Estimates, from a fitted model

# ML-estimated thermal conductivity [W/(m K)]; ML-estimated volume per atom [Å³]
NiO2 (nickel(IV) oxide) 61 9.76
CdSe4Sr3 1.6 28.5
BiKOSe 0.9 24.3
InSeSi (R-3m) 7.9 25.6
CuSn2 41 21.2
Ba2SeTe 3.6 39.0
Cd0.97Zn0.03SnAs2 5.4 27.7
TaCu3Se1.74S2.26 2.8 21.1